Surrogate-model predictions

Compound; Functional; Work of separation W_sep [J/m²]
PtSi(011) (Pnma) covered by Pd4S(110) (P-421c); ML-estimated r²SCAN+rVV10; 3.7
P-6m2 NbN(10-10) on Fm-3m Pt(100); ML-estimated r²SCAN+rVV10; 2.98